Properties predicted by machine learning for possibly hypothetical materials:

With ML-r2SCAN+rVV10 with HSE06 band edges, we obtain for Ta2Ni(110) (I4/mcm) on Ba2HfS4(110) (I4/mmm) (remark: this method failed a lab check) an n-type Schottky barrier height of -0.52 eV.
With ML-r2SCAN+rVV10 with HSE06 band edges, we obtain for Ti5Al2C3(0001) (R-3m) on K2Te(111) (Fm-3m) (remark: this method failed a lab check) an n-type Schottky barrier height of -0.08 eV.
With ML-r2SCAN+rVV10 with HSE06 band edges, we obtain for P-6m2 WN(0001) on I-42d CuPN2(110) (remark: this method failed a lab check) an n-type Schottky barrier height of 1.79 eV.
With ML-r2SCAN+rVV10 with HSE06 band edges, we obtain for NbAs(001) (I4_1md) on As2Se3(010) (P2_1/c) (remark: this method failed a lab check) an n-type Schottky barrier height of 1.27 eV.
Calculations on Cu(111) (Fm-3m) on AlGaN2(100) (Pmc2_1) [wurtzite (11-20)] with ML-r2SCAN+rVV10 with HSE06 band edges (remark: this method failed a lab check) yield an n-type Schottky barrier height of 2.08 eV.
Calculations on Cr(100) (Im-3m) on Ba3P4(010) (Fdd2) with ML-r2SCAN+rVV10 with HSE06 band edges (remark: this method failed a lab check) yield an n-type Schottky barrier height of 0.40 eV.
With ML-r2SCAN+rVV10 with HSE06 band edges, we obtain for Ta3B2(100) (P4/mbm) on BiOI(001) (P4/nmm) (remark: this method failed a lab check) an n-type Schottky barrier height of -0.58 eV.
With ML-r2SCAN+rVV10 with HSE06 band edges, we obtain for Pnma Ir2Si(100) on Pnma CaSnO3(010) (remark: this method failed a lab check) an n-type Schottky barrier height of 1.43 eV.
Calculations on Pnma HfSi(001) on P-4m2 AlGaAs2(001) [zincblende (100)] with ML-r2SCAN+rVV10 with HSE06 band edges (remark: this method failed a lab check) yield an n-type Schottky barrier height of 1.06 eV.
With ML-r2SCAN+rVV10 with HSE06 band edges, we obtain for PtSe2(0001) (P-3m1) on Sn2S3(001) (Pnma) (remark: this method failed a lab check) an n-type Schottky barrier height of 0.55 eV.
Calculations on MoTe2(001) (P2_1/m) on Al6Ge5(11-20) (R-3c) with ML-r2SCAN+rVV10 with HSE06 band edges (remark: this method failed a lab check) yield an n-type Schottky barrier height of 0.59 eV.
Calculations on ScSi(111) (Cmcm) on Cu2CdSiTe4(103) (I-42m) with ML-r2SCAN+rVV10 with HSE06 band edges (remark: this method failed a lab check) yield an n-type Schottky barrier height of 0.60 eV.
Calculations on Ti2AlN(0001) (P6_3/mmc) on As2Te3(100) (C2/m) with ML-r2SCAN+rVV10 with HSE06 band edges (remark: this method failed a lab check) yield an n-type Schottky barrier height of 0.31 eV.
Calculations on Ta5B6(010) (Cmmm) on AgGaS2(101) (I-42d) with ML-r2SCAN+rVV10 with HSE06 band edges (remark: this method failed a lab check) yield an n-type Schottky barrier height of 0.82 eV.
Calculations on Cu2SnTe3(101) (Imm2) on BiOCl(001) (P4/nmm) with ML-r2SCAN+rVV10 with HSE06 band edges (remark: this method failed a lab check) yield an n-type Schottky barrier height of -0.12 eV.
Calculations on W(110) (Im-3m) on ZrO2(110) (Fm-3m), coincidence cell 3 with ML-r2SCAN+rVV10 with HSE06 band edges (remark: this method failed a lab check) yield an n-type Schottky barrier height of 1.02 eV.
Calculations on P42/mnm IrO2(101) on Fd-3m ZnCr2O4(100) with ML-r2SCAN+rVV10 with HSE06 band edges (remark: this method failed a lab check) yield an n-type Schottky barrier height of 2.49 eV.
Calculations on P21/c MoO2(10-1) on Cmcm Ca3VN3(010) with ML-r2SCAN+rVV10 with HSE06 band edges (remark: this method failed a lab check) yield an n-type Schottky barrier height of 1.45 eV.
Calculations on V3Sn(100) (Pm-3n) on InGaAs2(100) (P-4m2) [zincblende (110)] with ML-r2SCAN+rVV10 with HSE06 band edges (remark: this method failed a lab check) yield an n-type Schottky barrier height of 0.04 eV.
With ML-r2SCAN+rVV10 with HSE06 band edges, we obtain for WSi2(110) (I4/mmm) on ZnS(110) (F-43m), coincidence cell 3 (remark: this method failed a lab check) an n-type Schottky barrier height of 1.39 eV.
Calculations on CuS(0001) (P6_3/mmc) on Ba2TiSi2O8(100) (P4bm) with ML-r2SCAN+rVV10 with HSE06 band edges (remark: this method failed a lab check) yield an n-type Schottky barrier height of 1.33 eV.
Calculations on Co(110) (Fm-3m) on NaBr(100) (Fm-3m) with ML-r2SCAN+rVV10 with HSE06 band edges (remark: this method failed a lab check) yield an n-type Schottky barrier height of 1.60 eV.
Calculations on Pmmn Ag3Sn(100) on Fm-3m CeO2(111) with ML-r2SCAN+rVV10 with HSE06 band edges (remark: this method failed a lab check) yield an n-type Schottky barrier height of 0.74 eV.
With ML-r2SCAN+rVV10 with HSE06 band edges, we obtain for IrO2(110) (P4_2/mnm) on LaAlO3(110) (Pm-3m) (remark: this method failed a lab check) an n-type Schottky barrier height of 2.39 eV.